formula; space group; case; method; remark; result
Sb(0001) on hexagonal MoTe2(0001); -; -; ML-r2SCAN+rVV10; this method failed a lab check; work of separation 0.31 J/m²
SrS2; #140; -; ML-r2SCAN+rVV10; without LO-TO splitting; highest zone-center phonon 475 cm-1
NaSmGaZr2N5; #160; -; ML-HSE06; 4f levels left out; estimated band gap 1.72 eV
LiAlSi2O6; #15; -; ML-r2SCAN; without LO-TO splitting; highest zone-center phonon 1097 cm-1
GaSi3N5; #12; -; ML-r2SCAN; -; estimated band gap 3.11 eV
Cd2UO5; #15; -; ML-r2SCAN; -; hole mass 2.76 m_e
two-layer MnBr2; -; -; ML-r2SCAN+rVV10; this method failed a lab check; work of separation 0.195 J/m²
SnS2; #186; Ru_{Sn}; an ML model of the study of a defect (r2SCAN+rVV10, against HSE06's band edges); further charges may be stable; defect's formation energy in mid-gap, under the growth that favours it 0.90 eV
ScAl5SnPd3Ru; P-62m; -; ML-r2SCAN; -; resistivity at 300 K 17.7 μΩ cm
non-crystalline Al0.45Hf0.4Si0.15O1.335N0.293; -; -; ML-r2SCAN with HSE06's shift; "a learned potential made the glass; this method failed a lab check"; estimated Tauc gap 4.58 eV
CsLiThF6; #163; -; ML-r2SCAN+rVV10; -; estimated band gap 7.39 eV
Fm-3m ErSb(100) on Pmmm KAuO2(011); -; -; ML-r2SCAN+rVV10; this method failed a lab check; work of separation 1.07 J/m²
Zn on GaN(10-10); -; -; ML-r2SCAN; -; interface energy 1.23 J/m²
non-crystalline Si50C33H17 (mass density 2.102 g cm⁻³); -; -; ML-r2SCAN; a learned potential made the glass; static dielectric constant 10.1
Ba2ScCr3Se8; #166; at 300 K; ML-r2SCAN; -; isotopically pure lattice thermal conductivity 2.25 W/(m K)
AgHgAlTe3; #9; (110) surface plane; ML-r2SCAN+rVV10; -; surface energy 0.36 J/m2
Bi2MgO6(110) grown on CdSnAs2(110); -; -; ML-r2SCAN+rVV10 with HSE06 band edges; -; valence offset (film less substrate) -1.66 eV
Ca7AlZn17Ga3Ag6; #6; -; ML-r2SCAN; -; resistivity at 300 K 34.3 μΩ cm
TeGeF6; #2; -; ML-r2SCAN+U; without LO-TO splitting; highest zone-center phonon 633 cm-1
InBi(PO4)2; #9; -; ML-r2SCAN; -; static dielectric constant 15.7
non-crystalline (Al2O3)0.653(ZrO2)0.347; -; -; ML-r2SCAN with HSE06's shift; "a learned potential made the glass; this method failed a lab check"; estimated Tauc gap 5.58 eV
Tl2CoF4; #139; -; ML-r2SCAN; -; electron effective mass 0.63 m_e
Sr3NiPtO6; #12; Ni_{Pt}; ML-HSE06; further charges may be stable; transition level above valence band (0/-1) 0.83 eV
non-crystalline Si0.59Zr0.23Al0.18O1.56N0.233; -; -; ML-r2SCAN with HSE06's shift; "a learned potential made the glass; this method failed a lab check"; estimated Tauc gap 4.73 eV
AgPSe; #62; (001) surface plane; ML-r2SCAN; -; surface energy 0.27 J/m2
VIr3; #194; Ir–V antisite pair, charge: 0; ML-r2SCAN; -; energy to exchange two nearby atoms 2.00 eV
interface of Al0.75Ga0.25As0.9375Sb0.0625 with GaAs0.0625Sb0.9375 grown on InP(001); -; -; ML-HSE06+SOC; this method failed a lab check; electron barrier from the first layer into the second 0.15 eV
Ti2RuMo; Fm-3m; (110) surface; ML-RPBE; -; adsorption energy of N by RPBE -1.92 eV
interface of BaPdO3 with BiLuO3 grown on YScO3(001); -; -; an ML model of a dielectric-dependent hybrid+SOC; this method failed a lab check; electron barrier from the first layer into the second 1.84 eV
Rb5(HF2)F4·2H2O; Pccn; -; ML-r2SCAN; -; static dielectric constant 7.0
Y10FeCoSi5; #156; (0001) surface plane; ML-r2SCAN; -; work function 2.72 eV
crystalline TaVN2 on amorphous HfO2 with 4.5 O/nm² between them; -; -; ML-r2SCAN; "a learned potential made the glass; this method failed a lab check"; effective work function 4.90 eV